Please note that all values here are machine-learned estimates of the indicated method's results, not actual calculations or measurements. Some random noise has been added.

The surrogate HSE06 result for the defect binding energy (pair and separate parts all uncharged, positive means bound) of GaN containing an interstitial Co atom and H at a site normally held by N as nearest neighbours is about 4.1 eV.
With exchange and correlation described by surrogate HSE06, the binding energy (neutral pair relative to its separate neutral parts, positive if bound) for a pair of adjacent defects in SiGe, ordered as zinc blende (the real alloy is random) comprising Be at a site normally held by Ge and the Sr_Ge substitutional defect is about 1.0 eV.
Applied to a pair of adjacent defects in SiGe, ordered as zinc blende (the real alloy is random) comprising Zr at an interstitial site and Sc occupying one Si site, surrogate HSE06 gives the pair binding strength (energy by which the neutral pair lies below its separate neutral constituents) as about 2.17 eV.
At the surrogate HSE06 level, the binding energy for Re occupying one Zr site directly beside the Si vacancy in zircon, ZrSiO4 (remark: all defects neutral) is 4.55 eV.
The surrogate HSE06 result for the incremental interstitial binding energy of an interstitial Ni atom trapped by a vacancy whose nearest neighbours include three P in Si (remark: all defects neutral) is about 3.72 eV.
The surrogate r2SCAN+rVV10 value of the relaxed work of adhesion for Al(001) on molybdenum disilicide-type MoSi2(001) with a sheet density of 1.3e15 C atoms per cm² where the two meet (remark: this method has passed no lab check, and failed one on pairs that react) is about 1.7 J/m2.
The table lists the surrogate r2SCAN energy of segregation (dopant at the optimal interface site minus dopant in the semiconductor) for an interface between Pt2Sn3 and Si(111) containing Te occupying one Si site (remark: an idealized interface) as about -1.91 eV.
We report the surrogate r2SCAN segregation energy for TaGe2 on Ge(111) with one Mg atom in place of a host Ge atom at the interface (remark: an idealized interface) as about -1.7 eV.
Turning to substitutional C on the Si site in the interfacial region of Rh2Sb (relaxed from COD 7222905)/Si(001) (remark: an idealized interface), the surrogate r2SCAN interface segregation energy (lowest-energy interface site minus semiconductor bulk site) amounts to -0.8 eV.
Result for an interstitial W atom at the interface of Rh on Ge(001) (remark: an idealized interface), surrogate r2SCAN level, interface segregation energy (referenced to the dopant inside the semiconductor, negative if the best interface site attracts it): -3.68 eV.
As for a substitutional Te atom at the interface between PdIn and Ge(001) (remark: an idealized interface), the best-site segregation energy (interface minus semiconductor interior) with surrogate r2SCAN comes out at -2.1 eV.
The surrogate r2SCAN+rVV10 number for the work of separation (relaxed separated slabs minus the joined interface, per unit area, with the impurity on its preferred side) of the Pd(001)/YTaO4(010) (M′-fergusonite structure) interface after the addition of B impurities at 4.7e14 cm⁻² (remark: this method failed a lab check: a work of adhesion's change between two substrates) is 0.9 J/m².
When an interstitial Co atom located at the Si(110)/IrSi (MnP type) boundary (remark: an idealized interface) is treated with surrogate r2SCAN, the interface segregation energy is -1.7 eV.
When one Ti atom in an interstitial position bound to the vacancy-dopant cluster NV in germanium (remark: all defects neutral) is treated with surrogate HSE06, the stepwise interstitial binding energy is 4.69 eV.
Within the surrogate HSE06 approximation, the defect-pair binding energy for F on the S sublattice paired with a single Al interstitial at nearest-neighbour distance in WS2 (P63/mmc) (remark: all defects neutral) takes the value 0.8 eV.
At the surrogate HSE06 level, the attachment energy (one extra neutral interstitial joining a neutral cluster, positive if bound) for the defect in silicon made by adding Ti at an interstitial site to the vacancy-dopant cluster Ge2V is about 2.63 eV.
The predicted interfacial segregation energy (energy at the preferred interface site, taking the semiconductor interior as zero) for the Mn interstitial placed at the WB (relaxed from COD 9008954)-on-Si(001) interface (remark: an idealized interface), using surrogate r2SCAN, is -3.1 eV.
The value we adopt for the surrogate HSE06 pair stabilization energy (energy saved by combining two neutral defects into a neutral complex) of SiGe containing a single N atom replacing Si and Bi substituting for Si as nearest neighbours is 1.13 eV.
